Estimates, from a fitted model

For each compound: ML-estimated isotropic shear modulus [GPa]; ML-estimated volume per atom [Å³]; ML-estimated thermal conductivity [W/(m K)]; ML-estimated Vickers hardness H_V [gigapascals]; ML-estimated melting point [K]
Sc6SnSe5 44, 21.0, 12.4, 4.1, 2134
Zr1.3Nb0.7AlC (P6_3/mmc) 110, 15.89, 24.3, 5.8, 2359
Rb3LiBiPdF9 21, 16.51, 0.92, 2.3, 943
Cd2Sn 16, 25.5, 37.8, 1.1, 522
Mg2Si0.44Ge0.1375In0.4125Bi0.01 33, 22.2, 12.2, 4.1, 988
AlH2 (Fm-3m) 18, 10.61, 24.8, 2.8, 571
Cr2TaVSe8 25, 20.4, 2.21, 2.8, 1304
Ca5Mg0.08Si3.92 33, 25.6, 1.84, 3.9, 1464
Li3Zr2SeN3 73, 12.88, 4.90, 7.5, 1844
Hf2Mg3 35, 22.2, 20.3, 2.0, 1298
ordered Rb0.125Na0.875P 14, 23.2, 1.22, 2.1, 867
Nd2Fe3Ag9As7 (P-6) 32, 18.49, 0.79, 2.4, 1189
TeH3Ge5 13, 20.5, 2.90, 2.3, 535
Ca2NbFeO6 80, 11.67, 3.12, 8, 2088
Mn5B7 150, 8.17, 29.5, 18, 2006
LiSm3SiPd2 25, 22.1, 4.09, 4.5, 1208
Ti0.9Ru0.1C0.98 190, 10.35, 24.5, 30, 2892
BaGd2Al2O7 90, 12.27, 2.70, 10, 2097
Ca0.108Mn2.43Al1.98Zn0.012Fe0.47Si3O12 100, 9.82, 4.22, 14, 1694
AgMnP (P4/nmm) 41, 16.10, 2.17, 2.4, 1228
La1.4Ce0.6C2.566 37, 18.22, 2.41, 6.4, 1833
SiH4 3.1, 13.79, 6.9, 1.0, 104
Mg2Si0.5925Ge0.1975Sn0.2Sb0.01 (Fm-3m) 44, 22.2, 2.95, 4.9, 1283
Bi14MoO24 28, 16.22, 1.06, 3.0, 1166
LaGa0.91Si1.09 54, 22.3, 2.99, 4.8, 1680
V6GaGeP4 90, 13.43, 5.7, 8, 1694
Cu2Ge3 42, 15.96, 36.1, 4.9, 720
Co2Se3 45, 16.52, 2.59, 4.5, 1162
AlV2Te 53, 16.83, 6.8, 4.7, 1557
BaCd2O3 43, 15.61, 2.60, 4.3, 1703
ZrN0.748I0.187 80, 14.88, 19.8, 11, 2627
Mn2SnC (P6_3/mmc) 56, 13.10, 12.6, 3.2, 1419